Machine-learning estimates, not calculations

We ran ML-predicted HSE06 hybrid DFT on the Ti-Ge pair (Ti_{Si}–Ge_{Si}) in diamond cubic silicon and found that its binding energy (positive if they attract) (Fermi level at mid-gap) is 0.08 eV.

When the Sc-B pair (Sc_{Si}–B_{Si}) in 3C-silicon carbide [F-43m, #216] is calculated with ML-predicted HSE06 hybrid DFT, the binding energy (positive if they attract) (B_Si(-1) + Sc_Si(-1) → B_Si–Sc_Si(-2)) is -0.32 eV.

We ran ML-estimated HSE06 hybrid DFT on the O-Be pair (Oᵢ–Be_{Al}) in α-alumina [R-3c, #167] and found that its binding energy (positive if they attract) (Be_Al(-1) + O_i(-2) → Be_Al–O_i(-3)) is -0.44 eV.

We ran surrogate HSE06 hybrid DFT on the K-vacancy pair (Kᵢ–V_{Zn}) in IGZO (InGaZnO₄) [P2/m, #10] (an ordered alloy) and found that its binding energy (positive if they attract) (v_Zn(0) + K_i(+1) → v_Zn–K_i(+1)) is 1.23 eV.

We ran ML-HSE06 hybrid DFT on the Mn-Hf pair (Mn_{Zr}–Hf_{Zr}) in m-zirconia and found that its binding energy (positive if they attract) (Hf_Zr(0) + Mn_Zr(-2) → Hf_Zr–Mn_Zr(-2)) is 0.01 eV.

When the Na-W pair (Naᵢ–W_{Ca}) in calcium fluoride (CaF₂) [Fm-3m, #225] is calculated with ML-estimated HSE06 hybrid DFT, the binding energy (positive if they attract) (W_Ca(-1) + Na_i(+1) → W_Ca–Na_i(0)) is 0.98 eV.

We ran estimated HSE06 hybrid DFT on the Co-Mn pair (Coᵢ–Mn_{Al}) in wurtzite aluminum nitride and found that its binding energy (positive if they attract) (Mn_Al(-1) + Co_i(+1) → Mn_Al–Co_i(0)) is 1.11 eV.

When the Y-In pair (Y_{Zn}–In_{Zn}) in wurtzite zinc oxide [P6₃mc, #186] is calculated with ML-HSE06 hybrid DFT, the binding energy (positive if they attract) (between neutral defects) is -0.46 eV.

We ran estimated HSE06 hybrid DFT on Ta on B's site next to interstitial H in BN [F-43m] and found that its binding energy (positive if they attract) (Ta_B(+1) + H_i(-1) → Ta_B–H_i(0)) is 2.7 eV.

When the N-In pair (N_{O}–In_{Be}) in α-beryllium oxide is calculated with surrogate HSE06 hybrid DFT, the binding energy (positive if they attract) (In_Be(+1) + N_O(-1) → In_Be–N_O(0)) is 1.55 eV.

We ran estimated HSE06 hybrid DFT on the Zn-Y pair (Zn_{In}–Y_{In}) in bixbyite indium oxide and found that its binding energy (positive if they attract) (Y_In(0) + Zn_In(0) → Y_In–Zn_In(0)) is 0.16 eV.

When the Ta-Al pair (Ta_{Ga}–Al_{In}) in CuAu-I ordered InGaAs₂ (an ordered alloy) is calculated with ML-HSE06 hybrid DFT, the binding energy (positive if they attract) (Al_In(0) + Ta_Ga(+1) → Al_In–Ta_Ga(+1)) is -0.01 eV.

We ran ML-HSE06 hybrid DFT on C on Si's site next to Te on N's site in beta-Si3N4 [P63/m] and found that its binding energy (positive if they attract) (C_Si(+1) + Te_N(+1) → C_Si–Te_N(+2)) is 1.93 eV.

When the Sb-Sr pair (Sbᵢ–Sr_{Ga}) in zincblende gallium antimonide is calculated with ML-predicted HSE06 hybrid DFT, the binding energy (positive if they attract) (Fermi level at the conduction band's bottom) is 0.08 eV.

We ran ML-predicted HSE06 hybrid DFT on La on In's site next to interstitial P in zinc-blende InP [F-43m] and found that its binding energy (positive if they attract) (La_In(0) + P_i(+1) → La_In–P_i(+1)) is 0.26 eV.

When the N-Cu pair (N_{O}–Cu_{Si}) in alpha-quartz silica is calculated with estimated HSE06 hybrid DFT, the binding energy (positive if they attract) (between neutral defects) is 3.2 eV.

We ran ML-predicted HSE06 hybrid DFT on the Mg-Lu pair (Mg_{Ga}–Lu_{Ga}) in zincblende gallium arsenide and found that its binding energy (positive if they attract) (Lu_Ga(0) + Mg_Ga(-1) → Lu_Ga–Mg_Ga(-1)) is 0 eV.

We ran surrogate HSE06 hybrid DFT on the W-As pair (W_{Ge}–As_{Ge}) in germanium-I and found that its binding energy (positive if they attract) (Fermi level at mid-gap) is 0.25 eV.

We ran ML-estimated HSE06 hybrid DFT on the Be-Mg pair (Beᵢ–Mg_{Cu}) in cuprite cuprous oxide and found that its binding energy (positive if they attract) (Mg_Cu(+1) + Be_i(0) → Mg_Cu–Be_i(+1)) is 0.74 eV.

We ran ML-HSE06 hybrid DFT on the C-Ti pair (Cᵢ–Ti_{Sn}) in rutile tin dioxide and found that its binding energy (positive if they attract) (Ti_Sn(0) + C_i(+2) → Ti_Sn–C_i(+2)) is 0.86 eV.

When the Li-Ge pair (Liᵢ–Ge_{Ga}) in hexagonal gallium nitride is calculated with surrogate HSE06 hybrid DFT, the binding energy (positive if they attract) (between neutral defects) is -0.47 eV.

We ran ML-predicted HSE06 hybrid DFT on the F-C pair (F_{O}–C_{Ga}) in monoclinic gallium oxide and found that its binding energy (positive if they attract) (between neutral defects) is 0.89 eV.

We ran estimated HSE06 hybrid DFT on Y on Zr's site next to interstitial Li in ZrSiO4 [I41/amd] and found that its binding energy (positive if they attract) (between neutral defects) is 6.29 eV.

When the Si-Ga pair (Si_{O}–Ga_{Ti}) in anatase titanium dioxide is calculated with ML-predicted HSE06 hybrid DFT, the binding energy (positive if they attract) (Ga_Ti(-1) + Si_O(-1) → Ga_Ti–Si_O(-2)) is 0.49 eV.